Surrogate-model predictions (not calculations).

## Mg3In2Te4 (P-3m1)
ML-HSE results
estimated electronic band gap: 0.50 eV

## AlAs1−xSbx (x = 0.625)/In0.125Al0.1875Ga0.6875As heterostructure, pseudomorphic on GaAs(110)
ML-HSE06 with spin–orbit coupling results
remark: this method failed a lab check
valence band offset ΔEv (positive if lower in In0.125Al0.1875Ga0.6875As): 0.45 eV

## V2FeN2 (Cmc2_1, orthorhombic)
ML-r²SCAN results
plasma energy: 2.02 eV

## SrHBr (001) (P4/nmm)/Sr2Ta2O7 (010) (Cmcm) junction, coincidence cell 2
ML-r2SCAN+rVV10 with HSE06 band edges results
valence band offset ΔEv (positive if lower in Sr2Ta2O7): 0.68 eV